# Estimates from a network trained on simulations

Calculations on CuPN2(100) [I-42d] with a Sb2Te3(0001) [R-3m] overlayer, coincidence cell 2 with ML-r2SCAN+rVV10 with HSE06 band edges yield a valence offset (film less substrate) of 0.99 eV.
Calculations on InGaAs2(100) [P-4m2] [zincblende (110)] with an As2O5(110) [P2_12_12_1] overlayer with ML-r2SCAN+rVV10 with HSE06 band edges yield a valence offset (film less substrate) of -2.99 eV.
Calculations on Pa-3 RuTe2(110) on Fm-3m Ar(100) with ML-r2SCAN+rVV10 with HSE06 band edges yield a valence offset (film less substrate) of 5.74 eV.
With ML-r2SCAN+rVV10 with HSE06 band edges, we obtain for BaS(100) [Fm-3m] with a CdS(10-10) [P6_3mc] overlayer a valence offset (film less substrate) of 0.07 eV.
With ML-r2SCAN+rVV10 with HSE06 band edges, we obtain for TiO2(100) [P4_2/mnm] with a LiTa3O8(110) [C2/c] overlayer a valence offset (film less substrate) of -0.94 eV.
Calculations on Fm-3m CaO(100) on R-3m KErTe2(10-14) with ML-r2SCAN+rVV10 with HSE06 band edges (remark: 4f levels left out) yield a valence offset (film less substrate) of -2.25 eV.
Calculations on Ca2Ge(100) [Pnma] with a Ba3Nb2O8(01-15) [R-3m] overlayer with ML-r2SCAN+rVV10 with HSE06 band edges yield a valence offset (film less substrate) of -5.23 eV.
Calculations on F-43m GaN(110) on Amm2 BaTiO3(010) with ML-r2SCAN+rVV10 with HSE06 band edges yield a valence offset (film less substrate) of 1.82 eV.